Surrogate-model predictions for real and hypothetical materials (not simulated directly)

an ML model of the study of adsorption in HSE06 (starting from r2SCAN's structures) run on CaInAl (space group Pnma), (100) surface finished: HSE06-calculated oxygen adsorption energy ΔE_O = -1.65 eV
ML-r2SCAN meta-GGA run on AgCuZnZr (space group F-43m, cubic), (100) surface finished: adsorption energy of H₂O calculated with the r²SCAN functional = -0.88 eV